Compound; Space group; Case; Functional; Remark; Result
Ba2Pd4AuSb3; P-4m2; -; ML-r2SCAN; -; bulk modulus 80 GPa
a-SiO2/a-HfO2 heterostructure with a ternary oxide interlayer of 75 cation% Ce and 25 cation% Y; -; -; ML-r2SCAN; "a learned potential made the glass; this method failed a lab check; the HfO2 is largely crystalline"; threshold shift -0.46 V
tetragonal Zr2AlPd3; P4/mmm; (1 0 0) facet; ML-r2SCAN; -; work function 4.3 eV
orthorhombic Ba3FeSi2Ge3Se14; Pmn21; -; ML-r2SCAN+U; -; hole mass 9 m_e
Na3Li2I3Br2; I4/mmm; (001) surface; ML-r2SCAN+rVV10; -; ionization energy 6.6 eV
PbHf0.75Ti0.25O3/YGaO3 heterojunction, (001) orientation, at the in-plane lattice constant of CaZrO3; -; -; an ML model of a dielectric-dependent hybrid + spin-orbit coupling; this method failed a lab check; electron barrier from the first layer into the second 1.6 eV
orthorhombic Na3AlTe3; Pnma; -; ML-r2SCAN+rVV10; -; electron effective mass 0.5 electron masses
Ti2Mo2N3; C2/m; (100) surface; ML-r2SCAN; -; work function 4.9 eV